1. P-doped Pt at 850 K: ML-r2SCAN free energy of segregation to grain boundaries -1.38 eV
2. V in Ni at 800 K: ML-r2SCAN free energy of segregation to grain boundaries -0.18 eV